Machine-learning estimates, not calculations

According to ML-HSE06, Ag on C's site next to P on Si's site in 4H-SiC (space group P63mc) has a binding energy Eb (neutral pair from neutral constituents, positive means attraction) of 3.33 eV.

At the estimated HSE06 level, the La_Zr-W_Zr complex in monoclinic ZrO2 shows a binding energy Eb (Fermi energy at mid-gap, positive means attraction) of 0.67 eV.

At the estimated HSE06 level, the Ti_Al-F_i complex in sapphire (Al2O3) shows a binding energy Eb (Ti_Al[+] + F_i[+] -> (Ti_Al–F_i)[2+], positive means attraction) of -0.22 eV.

At the ML-estimated HSE06 level, the In_Hf-Co_i complex in monoclinic HfO2 (space group P2_1/c, #14) shows a binding energy Eb (In_Hf[-] + Co_i[0] -> (In_Hf–Co_i)[-], positive means attraction) of 0.29 eV.